Output of a DFT surrogate for possibly hypothetical materials

We ran ML-r2SCAN+U on MoAsO5 (P21/c) and found that its DFT+SOC formation energy is -1.70 eV per atom. When PdRh2Dy3 (P4/mmm, tetragonal) is calculated with ML-r2SCAN, the DFT+SOC formation energy is -0.95 eV per atom. When Pd5Fe6Sr (Immm, orthorhombic) is calculated with ML-r2SCAN, the DFT+SOC formation energy is -0.09 eV per atom. When VMnCo6 (P-6m2) is calculated with ML-r2SCAN, the DFT+SOC formation energy is 0.00 eV per atom. When Ag3Ga (Pmmn, orthorhombic) is calculated with ML-r2SCAN, the DFT+SOC formation energy is 0.04 eV per atom. We ran ML-r2SCAN on Sc4RhPt3 (I4/mmm) and found that its DFT+SOC formation energy is -1.22 eV per atom. When Ti10CoSiSb4 (P-62m) is calculated with ML-r2SCAN, the DFT+SOC formation energy is -0.56 eV per atom. When CuUO4 (P21/c) is calculated with ML-r2SCAN+U, the DFT+SOC formation energy is -2.52 eV per atom. We ran ML-r2SCAN on NbCo5Ga4 (P4/mmm) and found that its DFT+SOC formation energy is -0.18 eV per atom. When Ti2Nb2Cr2Pd7Au5 (P21/m) is calculated with ML-r2SCAN, the DFT+SOC formation energy is -0.38 eV per atom. When Al3AmIn4O12 (P1, triclinic) is calculated with ML-r2SCAN, the DFT+SOC formation energy is -2.54 eV per atom. We ran ML-r2SCAN+rVV10 on Bi4Ba3 (P-43m, cubic) and found that its DFT+SOC formation energy is -0.93 eV per atom. We ran ML-r2SCAN+U on Hf2NiO6 (P4_2/mnm, tetragonal) and found that its DFT+SOC formation energy is -2.73 eV per atom. We ran ML-r2SCAN on Co2IrSi4 (R-3m) and found that its DFT+SOC formation energy is -0.43 eV per atom. When Bi4Cu5Sr3As2 (P-3m1, trigonal) is calculated with ML-r2SCAN+rVV10, the DFT+SOC formation energy is -0.42 eV per atom. When TaTiB2 (Amm2) is calculated with ML-r2SCAN, the DFT+SOC formation energy is -0.87 eV per atom.